Neural-network predictions (not calculations).

Crystal  Theory  Remark  Work of separation [J m⁻²]
film of In(101) on Al$_{2}$SiO$_{5}$(101)  ML-r2SCAN+rVV10  this method failed a lab check  0.4